Properties predicted by machine learning for possibly hypothetical materials (not calculations).

Task: estimate the ML-HSE06 + spin-orbit coupling result for the ZnxCd1−xTe (x = 0.3125)/In0.25Al0.4375Ga0.3125Sb heterojunction, (001) orientation, at the in-plane lattice constant of CdTe (remark: this method failed a lab check).
Answer: band offset VBM(first layer) − VBM(second layer) -0.6 eV

Q: What does ML-r²SCAN+rVV10 give for hexagonal magnesium diboride (10-10) grown on tetragonal bismuth oxytelluride (101) (remark: this method failed a lab check)?
A: The W_sep is 1.8 J/m2.